Machine-learning estimates for real and hypothetical materials:

crystal, space group, theory, estimated smallest direct gap [eV]
orthorhombic Y₂HfSe₄S, "Pnma, No. 62", ML-HSE06 hybrid DFT, 1.58
tetragonal MgNi₃O₄, "P4₂/m, No. 84", ML-r2SCANh, 3.03
rhombohedral RbTlMgSnO₄, "R3c, No. 161", ML-r2SCAN meta-GGA, 3.35
triclinic RbBi₂Cl₇, "P-1, No. 2", ML-HSE06 hybrid DFT, 4.44
SrZnRuO6, P312, ML-HSE06 hybrid DFT, 1.52
triclinic Ba₆Cr₅Pb₄O₁₅, "P-1, No. 2", ML-r2SCAN meta-GGA, 0.51
MgH2F4, Fddd, ML-HSE06 hybrid DFT, 9.52
triclinic BiNbF₁₀, "P-1, No. 2", ML-HSE06 hybrid DFT, 5.05
YH3, P-3c1, ML-HSE06 hybrid DFT, 0.95
monoclinic LaMnSbSe₂S₂, "P2₁, No. 4", ML-r2SCAN+rVV10, 1.36
orthorhombic Ag₂SiTe₃, "Cmc2₁, No. 36", ML-r2SCAN+rVV10, 0.88
triclinic Gd₄Si₃SnO₁₄, "P1, No. 1", ML-r2SCAN meta-GGA, 4.31